Approximate values: calculated results with some random noise added.

The short answer is that the approximate r2SCAN+rVV10 with HSE06 band edges valence band offset (MoSTe relative to Mo₀.₇₅W₀.₂₅Se₂) for Mo0.75W0.25Se2 on MoSTe (remark: this method failed a lab check: barrier for holes) is about 0.6 eV.
Checked the approximate HSE06 association energy (Fermi level at the host's own trapped hole's level, isolated defects minus complex) for a scandium-for-zirconium substitution neighboring a scandium-for-zirconium substitution in baddeleyite (zirconium dioxide) (remark: the host may rearrange around Sc_Zr(+1)) and got 1.5 eV.
Based on approximate HSE06, the (+1/0) defect level below the bottom of the conduction band for fluorine at an interstitial site neighboring a carbon-for-gallium substitution in wurtzite gallium(III) nitride (P6₃mc) (remark: C_Ga–F_i can rearrange into a lower defect) is estimated at about 2.31 eV.
With the approximate r²SCAN functional, the lowest obtained energy ΔE_min at 4.71 Å defect spacing and charge +2, measured from the closest-pair configuration for a substitutional antimony dopant neighboring a substitutional antimony dopant in alpha-germanium works out to -0.33 eV.
For substitutional C on Si site 4 (3 Ti and 3 Si neighbors) in layer 2 of the a-Ti₀.₅₀Si₀.₅₀/Si interface (sample 14), the approximate r2SCAN (Ansatz, unrelaxed) ΔΦBn is about -0.1 eV.
The approximate HSE06 dopant segregation energy (interface minus Ge bulk) for the GaAs/Ge(001) heterojunction with Sb replacing an interfacial Ge atom (1.55×10¹⁴ cm⁻²) is about -0.1 eV.
If you need the valence band offset (HfO₂ relative to FeGa₃) for P42/nmc HfO2(100) on P42/mnm FeGa3(101), approximate r2SCAN+rVV10 with HSE06 band edges gives about -3.55 eV.
Approximate HSE06 + SOC conduction band offset (In₀.₁₂₅Ga₀.₈₇₅As₀.₁₈₇₅P₀.₈₁₂₅ relative to Al₀.₁₂₅Ga₀.₈₇₅As) for the AlₓGa₁₋ₓAs (x = 0.125)–In₀.₁₂₅Ga₀.₈₇₅As₀.₁₈₇₅P₀.₈₁₂₅ heterointerface, pseudomorphic on GaAs(001): about -0.03 eV.
Here the ΔEm for 3D migration for interstitial titanium (Tiᵢ) diffusion in cubic boron arsenide (F-43m, zinc-blende, neutral, unpaired electrons: 2) is given by approximate r²SCAN as 2.9 eV.
In the approximate r²SCAN description of Hf on Al's site next to a vacancy of Al in alpha-Al2O3 (R-3c), the (+2/+1) defect level above the top of the valence band is -0.53 eV.
Within the approximate HSE06 + SOC approximation, the ΔΦBn for wide sample 7 of an amorphous Ti₀.₅₀Si₀.₅₀ contact on Si with Sb at interstitial site 2 of the film (neighbours: 3 Ti, 6 Si) takes the value about 0.19 eV.
